Estimated by a model fitted to DFT

trigonal Ta2C(01-11) grown on hexagonal ZrB2(11-20) by ML-r²SCAN+rVV10 => work of separation 4.5 J/m²
tetragonal ZrS(001) grown on B2 TbZn(100) by ML-r²SCAN+rVV10 => work of separation 2.3 J/m²
α-Co2Si(101) grown on α-BaCu2Se2(100) by ML-r²SCAN+rVV10 (remark: this method failed a lab check: work of separation) => work of separation 2.5 J/m²
TiAl-terminated Ti3AlC(111)–Ru(0001) interface by ML-r²SCAN+rVV10 (remark: this method has passed no lab check, and failed one on pairs that react) => work of separation 5.4 J/m²
Pnma CaH2(001) on Pnma MoO3(100) by ML-r²SCAN+rVV10 => work of separation 0.7 J/m²
Mn5Si3-type Ti5Si3(10-11) grown on orthorhombic ScSi(010) by ML-r²SCAN+rVV10 => work of separation 2.8 J/m²
cubic Ti2C(111) grown on hexagonal Ti(10-11) by ML-r²SCAN+rVV10 => work of separation 5.2 J/m²
L12 ScRh3(100) grown on MgCu2-type YPt2(110) by ML-r²SCAN+rVV10 => work of separation 3.5 J/m²
Y-terminated YB2(11−21)–V(110) interface by ML-r²SCAN+rVV10 (remark: this method has passed no lab check, and failed one on pairs that react) => work of separation 2.6 J/m²
F-43m ScAuSn(110) on Fm-3m LuN(100) by ML-r²SCAN+rVV10 => work of separation 1.4 J/m²
orthorhombic CuSbS2(001) grown on tetragonal Ba3In2O6(001) by ML-r²SCAN+rVV10 => work of separation 0.5 J/m²
trigonal Ta2C(01-11) grown on hexagonal SrAg5(10-10) by ML-r²SCAN+rVV10 => work of separation 2.1 J/m²
tetragonal NbAs(103) grown on tetragonal Bi2O2Se(103) by ML-r²SCAN+rVV10 (remark: this method failed a lab check: work of separation) => work of separation 1.1 J/m²
cubic FeRh(100) grown on sodalite-type Ca4Al6O13(100) by ML-r²SCAN+rVV10 (remark: this method failed a lab check: work of separation) => work of separation 1.6 J/m²
tetragonal Ta5Si3(110) grown on tetragonal Hf3Te2(001) by ML-r²SCAN+rVV10 => work of separation 1.5 J/m²
Pnma SrRuO3(010) on R-3c NdAlO3(01-12) by ML-r²SCAN+rVV10 (remark: this method failed a lab check: work of separation) => work of separation 2.7 J/m²